Machine-learning estimates, not calculations

cubic Y2O3 (Ia-3), Na_i-Y_i pair by ML-estimated HSE06 (remark: shallow levels aren't counted) -> ε(0/-1) measured down from the conduction band edge 0.11 eV
wurtzite GaN, nearest-neighbour pair of one As atom in place of a host Ga atom and Be on the Ga sublattice by ML-estimated HSE06 (remark: shallow levels aren't counted) -> +1/-1 transition level relative to the CBM (downward) 0.28 eV
diamond cubic Si (Fd-3m), Co at a site normally held by Si with the Ag_Si substitutional defect as its nearest neighbour by ML-predicted HSE06 (remark: shallow levels aren't counted) -> transition level below conduction band (+1/0) 1.08 eV
monoclinic HfO2, 1NN complex of substitutional In on the Hf site with the Be interstitial by estimated HSE06 (remark: shallow levels aren't counted) -> energy of the +2/+1 transition below the conduction band bottom 5.62 eV
4H-SiC, complex of one Ta atom in place of a host C atom and one N atom in an interstitial position at nearest-neighbour separation by ML-predicted HSE06 (remark: shallow levels aren't counted) -> +2/+1 thermodynamic level below the CBM 2.53 eV
β-Si3N4 (P63/m), complex of substitutional magnesium on the silicon sublattice and zirconium on the silicon site by ML-predicted HSE06 (remark: shallow levels aren't counted) -> distance of the -1/-2 level below the conduction band 4.26 eV
β-Ga2O3, substitutional Ta on the Ga sublattice next to interstitial N by ML-HSE06 (remark: shallow levels aren't counted) -> energy of the 0/-1 transition below the conduction band bottom 0.02 eV